* Cs2MnSeS (#115): ML-r²SCAN r²SCAN bandgap excluding SOC 2.37 eV
* RbScHgSe3 (#63), evaluated at temperature T = 300 K: ML-r²SCAN+rVV10 κL along c 1.17 W/m-K
* Mg3CaS4 (Pmn21), at 300 K: ML-r²SCAN percent of heat-carrying phonon scattering due to four-phonon processes 8.3
* LaYRh4Ga4 (#123): ML-r²SCAN elastic stiffness C11 194 GPa
* La2Pd4In5 (#69): ML-r²SCAN wavelength of the dip in reflectivity 449 nm
* BaLaAgS3 (#62): ML-r²SCAN+rVV10 electron effective mass me* along the c direction 1.46 m_0
* ScPdPt2 (#123): ML-r²SCAN avg. Im ε_inter for λ from 800 to 2500 nm 17.9
* HfTi2B6 (#191): ML-r²SCAN worst-axis resistivity scaling figure of merit ρ0 × λ 25.7 ×10⁻¹⁶ Ω m²
* CuRu2O6 (#150): ML-r²SCAN F_vib(600 K) -26 meV/atom
* ScNi2Ag (#131): ML-r²SCAN lowest plasmon frequency 11.4 eV
* TaAl3V2Ir6 (#148): ML-r²SCAN unscreened free-electron (Drude) plasma energy 3.06 eV
* LiRhS2 (#194): ML-r²SCAN shifted to the HSE06 gap static refractive index n(0) 3.17
* NdCo2As2 (#139): ML-r²SCAN interband ε2 at 5 eV 10.0
* Cs2PuO4 (#139), evaluated at temperature T = 300 K: ML-r²SCAN+U lattice thermal conductivity (kL) 3.27 W/m-K
* NiPdAuIn (Pmmm): ML-r²SCAN largest principal plasma frequency 4.12 eV
* Sb3AlN4(10-1) (#8), from the bulk band edges: ML-r²SCAN electron affinity 3.48 eV
* Mg3Al20Re4Ni3 (#1): ML-r²SCAN minimum plasma frequency 1.77 eV
* CuAu(101) on Mo2C(101): ML-r²SCAN+rVV10 (remark: this method failed a lab check) contact angle 0 degrees
* Rb2Mn3Te4 (#72): ML-r²SCAN+rVV10 constant-volume specific heat (Cv, 298 K) 0.258 kJ/(kg K)
* MoPd3RhO8 (#81): ML-r²SCAN+rVV10 D_calc 7.20 g/cm^3
* CaNiZn (Pmna): ML-r²SCAN shear wave velocity 2.38 km s⁻¹
* LaY4P5 (#12): ML-r²SCAN+rVV10 interband ε2 at 1.5 eV 11.2
* V4WAl (Cmmm): ML-r²SCAN predicted E_gap with SO coupling 0.00 eV
* LiAlOSe (#24): ML-r²SCAN shifted to the HSE06 gap predicted blueshift of the absorption onset from the bandgap 0.487 eV
* Ag5YTe4 (#59): ML-r²SCAN+rVV10 shifted to the HSE06 gap optical anisotropy Δn (589 nm) 0.37
* rhombohedral NaLuS2(10-14)/L-Mg2NF(001) junction: ML-r²SCAN+rVV10 interface dipole 0.68 eV
* BaYNaBr6 (#163): ML-r²SCAN r²SCAN bandgap excluding SOC 4.97 eV
* ScAsO4 (#141), scandium-site copper (CuSc), defect formation energy minimized over growth conditions: ML-r²SCAN with HSE06 band edges (remark: further charges may be stable) ΔEf(q = 0) with the Fermi energy at the VBM 1.98 eV
* In0.75Ga0.25As/In0.875Ga0.125P heterojunction, coherently strained to (110)-oriented InP: ML-HSE06 + SOC predicted band gap Eg of In0.75Ga0.25As 0.469 eV
* Cu2Ag8IrRh (#189): ML-r²SCAN hyperbolic bandwidth 0.000 eV
* Nb2V3Mo (#74): ML-r²SCAN minimum unscreened ħω_p over polarizations 3.55 eV
* Y4ZnRh5 (#160): ML-r²SCAN interband ε2 at 1.25 eV 28.2